These calculated values have been blurred a little, so none is exact

We ran approximate HSE06 on Zn_{i} migration in zinc-blende boron monoarsenide (q = 0) (remark: In r2SCAN a form with the displaced host atom further from the guest, or the host further rearranged, lies up to 0.3 eV below the lowest compact form) and found that its migration energy (E_m) for three-dimensional transport is 0.73 eV. We ran approximate r2SCAN on Fe_{i} migration in α-quartz germanium(IV) oxide (q = +3, unpaired electrons: 5) and found that its migration barrier height along [0 0 1] is 0.29 eV. When Mg_{i} migration in orthorhombic yttrium(III) fluoride (q = +2) is calculated with approximate HSE06, the migration barrier height along [0 1 0] is 1.84 eV. We ran approximate r2SCAN on Mg_{i} migration in polar orthorhombic hafnium(IV) oxide (q = +2) and found that its migration barrier height along [0 0 1] is 2.83 eV.